Machine-learning estimates, not calculations

full-Heusler Co₂MnGe(111)/body-centered cubic Mo(111) junction by estimated r²SCAN+rVV10 -> work of separation W_sep 5.27 J/m²
cubic Li₂Te(110)/tetragonal BaTiO₃(110) junction by estimated r²SCAN+rVV10 -> work of separation W_sep 0.83 J/m²